Surrogate-model predictions

Si on interstitial sites with charge -2 in ZrO2 (P21/c) (monoclinic) was studied in surrogate r2SCAN, where its long-range migration barrier equals 2.03 eV. The Fe_In-Ge_In pair in InGaZnO4 (P2/m) (an ordered alloy) was studied in surrogate HSE06, where its binding energy for E_F pinned at the conduction band's bottom equals 0.36 eV. The B_Hf-H_i complex in Hf0.5Zr0.5O2 in hafnia's polar orthorhombic form, with Hf and Zr in alternate (001) planes was studied in ML-predicted HSE06, where its fixed-charge binding energy (q = 0) equals 1.3 eV. Within ML-predicted HSE06, S at a C site paired with a Zn_Si substitution in 4H-SiC (P63mc) (remark: shallow levels aren't counted) is found to have a transition level above valence band (+1/0) of 0.14 eV.